A fitted model's guesses for materials that may not exist

Calculations on Pnma BaSi2O5(100) on P-3m1 MgO2H2(0001) with ML-r2SCAN+rVV10 with HSE06 band edges yield a barrier height for holes going from BaSi2O5 to MgO2H2 of -0.1 eV.
Calculations on a-Si0.62Mg0.28Hf0.1O1.72 with ML-r2SCAN+rVV10 (remark: a learned potential made the glass) yield a modulus of elasticity in tension of 86 GPa.
With ML-DFT (r2SCAN), we obtain for AlAs3In2 (I-4m2, tetragonal) a bulk modulus B_0 of 63 GPa.
With ML-r2SCAN+rVV10, we obtain for P63/mmc Ru(10-11) on F-43m CdTe(110) (remark: this method failed a lab check) an ideal work of separation of 2.0 J m-2.
Calculations on the (102) NaScSn surface (P4/nmm, tetragonal) (from the bulk band edges) with ML-r2SCAN+rVV10 yield a VBM depth below vacuum of 3.6 eV.
Calculations on Ca2Te3Y (Immm, orthorhombic) with ML-r2SCAN+rVV10 yield a plasma frequency of 3.5 eV.
With ML-r2SCAN+rVV10, we obtain for Ca3SnO(110) deposited on V8N(100) (remark: this method failed a lab check) an ideal work of separation of 1.9 J m-2.
With ML-DFT (r2SCAN), we obtain for Al2Be3H15La (Pmmm, orthorhombic) a bulk modulus B_0 of 36 GPa.